Surrogate-model predictions

CuPd(110)/CeO2(110) | estimated r2SCAN+rVV10 (remark: this method failed a lab check: a work of adhesion's change between two substrates) | work of separation W_sep: 1.5 J/m^2